{"compound": "monoclinic NaSbO2(OH)2", "space_group": "C2/c, monoclinic", "method": "ML-r2SCAN+rVV10", "volume [Å³/atom]": 10}